Surrogate-model predictions

surrogate r2SCAN+rVV10 gives the cubic RuAl(111)/orthorhombic SrV2O6(100) interface (remark: this method failed a lab check: work of separation) a work of separation of 0.99 J/m².

surrogate r2SCAN+rVV10 predicts that the antifluorite Rh2P(111)/cubic SiC2N4(110) interface (remark: this method failed a lab check: work of separation) has a work of separation of 0.46 J/m².

surrogate r2SCAN+rVV10 predicts that the monoclinic TaSb2(10-1)/cubic K2Se(111) interface (remark: this method failed a lab check: work of separation) has a work of separation of 0.39 J/m².

surrogate r2SCAN+rVV10 gives the rhombohedral Ni3Se2(01-12)/anti-Ruddlesden-Popper Ca4P2O(001) interface (remark: this method failed a lab check: work of separation) a work of separation of 0.71 J/m².